Predictions of a model fitted to DFT (not calculations).

compound & symmetry & system & method & remark & result \\
\hline
strontium gold germanide (Sr$_{2}$Au$_{7}$Ge) & P$\bar{4}$m2, tetragonal & - & ML-r²SCAN & - & predicted energy band gap 0.00 eV \\
Te$_{6}$OsPtS$_{6}$F$_{4}$ & P1, triclinic & - & ML-HSE & - & clamped-ion dielectric permittivity ε(∞) 7.77 \\
calcium gallium oxide (CaGa$_{2}$O$_{4}$) & Imma, orthorhombic & Mg$_{Ga}$ & ML-r²SCAN with HSE06 band edges & further charges may be stable & (0/-) CTL above the VBM 1.05 eV \\
strontium hafnium nitride (SrHfN$_{2}$) & I$\bar{4}$2d, tetragonal & - & ML-HSE & - & predicted energy band gap 3.37 eV \\
CsGaS2 & P63/mmc & neutral S vacancy, S-rich & ML-r²SCAN & - & formation energy 2.51 eV \\
P6$_{3}$/mmc MoSe$_{2}$(0001) with a F$\bar{4}$3m AlSb(100) overlayer & - & - & ML-r²SCAN+rVV10 & this method failed a lab check & work of separation W$_{sep}$ 0.28 J/m² \\
O$_{5}$Ga$_{5}$Mg & P$\bar{6}$m2, hexagonal & interchange of one Ga atom and one Mg atom, charge: 0 & ML-r²SCAN & - & formation energy of a pair of neighbouring anti-site defects 1.11 eV \\
magnesium indium tin nitride (MgIn$_{2}$SnN$_{4}$) & I$\bar{4}$2m, tetragonal & interstitial Mg diffusion, ion charge: 2, path: the easiest & ML-r²SCAN on a learned potential's paths & - & migration barrier 2.14 eV \\
NaLi3S8 & R-3 & (10-11) surface & ML-r²SCAN+rVV10 & - & surface energy σ 0.36 J/m² \\
PbNbTe6 & C2/m & - & ML-HSE06+D3 & - & predicted energy band gap 0.00 eV \\
magnesium manganese oxide (MgMnO$_{2}$) & R3m, rhombohedral & - & ML-r²SCAN+rVV10 & - & compression modulus 137 GPa \\
Tl$_{3}$As$_{2}$Cl$_{9}$ & P$\bar{3}$m1, trigonal & - & ML-r²SCAN+rVV10 & without LO-TO splitting & highest-frequency Γ mode without LO–TO splitting 318 1/cm \\
Pd13Al12Si16 & Pm-3m & - & ML-GGA-PBEsol & - & E$_{form}$ -0.49 eV/atom \\
lead platinum iridium oxide (Pb$_{2}$Pt$_{3}$IrO$_{12}$) & C2/m, monoclinic & - & ML-r²SCAN & - & ω$_{p}$ 1.23 eV \\
amorphous 56.4SiO$_{2}$·27.7ZrO$_{2}$·6.4Na$_{2}$O·9.6GeO$_{2}$ & - & - & ML-r²SCAN with HSE06's shift & a learned potential made the glass; this method failed a lab check & predicted band gap energy by the Tauc method 5.87 eV \\
hexagonal MoS2(0001)/BaSnF6(01-12) stack, fit 2 & - & - & ML-r²SCAN+rVV10 with HSE06 band edges & - & valence band offset ΔE$_{v}$ (positive if lower in BaSnF$_{6}$) 5.25 eV \\
In0.1875Ga0.8125Sb/AlAs0.3125Sb0.6875 on In0.125Al0.875Sb(001) & - & - & ML-HSE06+SOC & this method failed a lab check & conduction band offset ΔE$_{c}$ (positive if lower in In$_{0.1875}$Ga$_{0.8125}$Sb) 0.38 eV \\
amorphous Te$_{15}$Se$_{85}$ & - & - & an ML model of a learned potential & - & mass density (ρ) 4.41 g/cc \\
Hf9Al6Co2Ni & P-62m & - & ML-r²SCAN & - & ω$_{p}$ 2.68 eV \\
BaGe in contact with α-Ga$_{2}$O$_{3}$(0001) & - & - & ML-r²SCAN & - & interfacial energy σ -2.28 J/m² \\
amorphous Zr$_{0.6}$La$_{0.4}$O$_{0.808}$N$_{0.661}$ & - & - & ML-r²SCAN with HSE06's shift & a learned potential made the glass; this method failed a lab check & predicted band gap energy by the Tauc method 3.07 eV \\
In$_{4}$SiO$_{8}$ & C2/m, monoclinic & O$_{i}$, at the allowed chemical potentials that minimize its formation energy & ML-r²SCAN with HSE06 band edges & further charges may be stable & E$_{form}$ (E$_{F}$ at midgap) 2.38 eV \\
Li in contact with ZnS(110) & - & - & ML-r²SCAN & - & interfacial energy σ -4.40 J/m² \\
Sc$_{2}$Mg$_{2}$Cu$_{2}$AgZn & P$\bar{4}$m2, tetragonal & - & ML-r²SCAN & - & ω$_{p}$ 5.12 eV \\
aluminum gallium silver antimonide (Al$_{10}$Ga$_{2}$Ag$_{3}$Sb$_{9}$) & C2/m, monoclinic & - & ML-r²SCAN & - & E$_{form}$ -0.07 eV/atom \\
scandium cobalt nitride (ScCoN$_{2}$) & Amm2, orthorhombic & (001) face & ML-r²SCAN & - & meta-GGA (r2SCAN) adsorption energy for *F -1.12 eV \\
calcium magnesium mercury sulfide (Ca$_{4}$Mg$_{8}$Hg$_{3}$S$_{15}$) & I4/m, tetragonal & (310) face & ML-r²SCAN & - & ionisation energy 5.32 eV \\
V(110) on a Mg-terminated aluminium diboride-type MgB$_{2}$(0001) substrate & - & - & ML-r²SCAN+rVV10 & this method failed a lab check & work of separation W$_{sep}$ 3.27 J/m² \\
CaYCuTeSe$_{2}$ & Cmcm, orthorhombic & La$_{Ca}$ & ML-r²SCAN+rVV10 with HSE06 band edges & further charges may be stable & (0/-) CTL above the VBM 1.56 eV \\
ErNbSb$_{2}$OsPd(110) surface & F$\bar{4}$3m, cubic & - & ML-r²SCAN & 4f levels left out & ionisation energy 3.96 eV \\
Fm$\bar{3}$m TbN(100) with a P$\bar{3}$m1 MgI$_{2}$(0001) overlayer, lattice match 2 & - & - & ML-r²SCAN+rVV10 & this method failed a lab check & work of separation W$_{sep}$ 0.29 J/m² \\
film of P6$_{3}$/mmc PdTe(10$\bar{1}$0) on P6$_{3}$mc AlN(10$\bar{1}$0) & - & - & ML-r²SCAN+rVV10 with HSE06 band edges & this method failed a lab check & Φ$_{Bn}$ 3.23 eV \\